# Learned estimates of DFT results for materials that may not exist

| Compound | Symmetry | System | Functional | Remark | Result |
|---|---|---|---|---|---|
| Sc2Zn3P2S6O4 | Fd-3m | - | ML-r2SCAN, quasi-harmonic to first order | - | r²SCAN orientation-averaged coefficient of linear thermal expansion at 300 K 8.5 10⁻⁶/K |
| Mg2Zn5GaPt4 | Immm | - | ML-r2SCAN | - | shear modulus of elasticity 43.7 GPa |
| LaNiPuO6 | P-31c | - | ML-HSE06 | - | estimated electronic band gap 2.79 eV |
| tetragonal Bi2OS2 | P4/nmm | Pt replacing Bi | ML-r2SCAN+rVV10 with HSE06 band edges | further charges may be stable | (0/-1) CTL above the VBM 0.55 eV |
| cubic HfIr3 | Pm-3m | paired Ir-on-Hf and Hf-on-Ir antisites, charge: 0 | ML-r2SCAN | - | formation energy of a pair of neighbouring anti-site defects 3.50 eV |
| triclinic Ba3NiPtSbO9 | P1 | - | ML-r2SCAN+U | - | me* 11.8 m₀ |
| Sm3ZrTiCl5O6 | C2/m | - | ML-r2SCAN | - | shear modulus of elasticity 32.4 GPa |
| NaLiAs6O16 | C2/m | - | ML-HSE06 | - | estimated electronic band gap 3.82 eV |
| orthorhombic MgHf3O | Cmcm | - | ML-r2SCAN, quasi-harmonic to first order | - | r²SCAN orientation-averaged coefficient of linear thermal expansion at 300 K 8.5 10⁻⁶/K |
| tetragonal KCu3Ca3B21PF | P4/mmm | - | ML-r2SCAN+rVV10 | - | estimated electronic band gap 0.00 eV |
| Mg5NpN5 | C2/m | - | ML-r2SCAN | - | K0 126 GPa |
| amorphous MgSiO3 on monolayer MoS2 | - | - | ML-r2SCAN with hybrid band edges | a learned potential made the glass; this method failed a lab check | conduction band discontinuity (MgSiO3 relative to MoS2) 2.97 eV |
| Os(0001) on TeO2(100) (paratellurite structure) | - | - | ML-r2SCAN+rVV10 | this method failed a lab check | ideal work of separation (W_sep) 1.31 J/m2 |
| tetragonal PdAs2 | P4/nmm | - | ML-r2SCAN+D4 | - | heat of formation -0.22 eV atom⁻¹ |
| Y4GeSe3 | I4/mmm | (100) surface | ML-PBEsol | - | vacuum work function 2.92 eV |
| triclinic CaSb4XeF24 | P-1 | O replacing F, defect formation energy minimized over growth conditions | ML-r2SCAN+rVV10 with HSE06 band edges | further charges may be stable | midgap formation energy 2.17 eV |
| K (111) [Im-3m]/CsPbF3 (100) [Pm-3m] stack | - | - | ML-r2SCAN+rVV10 with HSE06 band edges | this method failed a lab check | n-SBH 0.06 eV |
| tetragonal Rh2NbSn | I4/mmm | - | ML-r2SCAN | - | shear modulus of elasticity 66 GPa |
| orthorhombic Sr3AlSb3 | Cmce | C replacing Sb, defect formation energy minimized over growth conditions | ML-r2SCAN+rVV10 with HSE06 band edges | further charges may be stable | midgap formation energy 2.54 eV |
| TbHg (111) [Pm-3m]/Rb2PtC2 (10-10) [P-3m1] stack | - | - | ML-r2SCAN+rVV10 with HSE06 band edges | this method failed a lab check; 4f levels left out | n-SBH -0.02 eV |
| MgSnAs4P12 | P-1 | - | ML-r2SCAN | without LO-TO splitting | highest-frequency Γ mode without LO–TO splitting 452 cm⁻¹ |
| orthorhombic Ru3Sn | Pmmm | - | ML-r2SCAN | - | shear modulus of elasticity 109 GPa |
| crystalline TaTiC2/a-ZrO2, interfacial oxygen 2 nm⁻² | - | - | ML-r2SCAN | a learned potential made the glass | rigid work of separation 3.76 J/m2 |
| Cd2GeAs4 (100) [Pnma]/ZnAs2 (100) [P2_1/c] stack | - | - | ML-r2SCAN+rVV10 with HSE06 band edges | - | valence band step from ZnAs2 to Cd2GeAs4 -0.01 eV |
| tetragonal Ti3Ga4Sn2S3 | I-42d | - | ML-HSE06+D3 | - | estimated electronic band gap 0.00 eV |
| P6/mmm LaCu2(10-11) on P63/mmc Ru(0001) | - | - | ML-r2SCAN+rVV10 | this method failed a lab check | separation work 3.38 J/m2 |
| tetragonal Hf5OsSb2 | I4/mcm | (100) slab | an ML model of the study of adsorption in HSE06 (starting from r2SCAN+rVV10's structures) | - | CO adsorption energy (HSE06) -2.59 eV |
| hexagonal Nb | P6_3/mmc | isolated Mn solute atom | ML-r2SCAN | - | enthalpy of solution from the pure element 0.15 eV |
| orthorhombic MgSe3 | Cmcm | - | ML-HSEsol | - | estimated electronic band gap 0.16 eV |
| Tl3Ba2USe6 | C2/m | - | ML-r2SCAN+rVV10 | - | me* 7.5 m₀ |
| H5C5BrNCl | Pca21 | (010) surface | ML-RPBE | - | RPBE adsorption energy of H 0.95 eV |
| hexagonal SrZn(CO3)F2 | P6_3/m | antisite O on the F sublattice | ML-HSE06 | further charges may be stable | (0/-1) CTL above the VBM 2.69 eV |